Estimates, from a fitted model

Exercise 4. Use the fact that the ML-estimated band gap of TeMo3Se6.89S0.11I6 is 1.04 eV.
The ML-estimated band gap of Br3Cl6LaRb6 takes the value 5.47 eV.